Q: What does ML-r²SCAN give for Cu3O4S4Y4 [I-42m, No. 121]?
A: The predicted band gap is 0.00 eV.

Q: What does ML-r²SCAN give for As3S2Se [P6/mmm, No. 191]?
A: The predicted band gap is 0.00 eV.

Q: What does ML-r²SCAN give for HfNi3Sn(001) [Pnma, No. 62]?
A: The adsorption energy of F by r2SCAN is -1.46 eV.

Q: What does an ML model of a learned potential give for a-(SiO2)0.577(La2O3)0.181(Al2O3)0.161(SrO)0.081?
A: The density is 3.78 g/cm³.

Task: estimate the ML-r2SCAN+rVV10 result for Ba3CuS9U2 [Cm, No. 8].
Answer: formation energy -1.80 eV per atom

Q: What does ML-HSE06 on a learned potential's paths give for Al migration by the interstitial mechanism in Li3AlSiO5 [Pna21] (charge: 2, path: the easiest)?
A: The migration barrier is 1.27 eV.

Q: What does ML-r²SCAN give for Co2Ni6O9(0001) [R-3, No. 148]?
A: The surface energy is 1.49 J/m².

Task: estimate the ML-r²SCAN result for the (10-17) surface of YHf4N5 [R-3m].
Answer: work function 2.46 eV

Q: What does ML-r²SCAN give for Ca3GaGe3Sr4 [Fd-3m, No. 227]?
A: The shear modulus is 23.0 GPa.

Q: What does an ML model of a learned potential give for a-(SiO2)0.974(Y2O3)0.026?
A: The density is 2.30 g/cm³.

Task: estimate the ML-r2SCAN+D4 result for Ba2In6Pd3 [P-3, No. 147].
Answer: bulk modulus 55 GPa

Q: What does ML-r2SCAN+rVV10 give for AgCaCsF4 [P21/m, No. 11]?
A: The electron effective mass is 0.69 electron masses.

Q: What does ML-r²SCAN give for CuHfIr2Mg2 [P4/mmm, No. 123]?
A: The shear modulus is 67 GPa.

Task: estimate the ML-r2SCAN with HSE06 band edges result for a Np vacancy in Ga4Na12Np3S30Y9 [R-3m, No. 166] (in the growth that favours it most) (remark: further charges may be stable).
Answer: formation energy with Fermi level in mid gap 1.44 eV

Task: estimate the ML-r2SCAN+rVV10 result for Pnma AlO2H(100) on R-3m KTbS2(10-14) (remark: this method failed a lab check).
Answer: work of separation 0.53 J/m²

Task: estimate the ML-r²SCAN result for Be2FNO2Si [P21/m, No. 11].
Answer: hole mass 1.47 m_e